ML-r2SCAN predicts that tetragonal YMgRh4Ti2 (P4/mmm, tetragonal) has a VLT (10 nm film) of 26 %.
ML-r2SCAN predicts that monoclinic Au2GaAl (Cm, monoclinic) has a CIE L* of 86.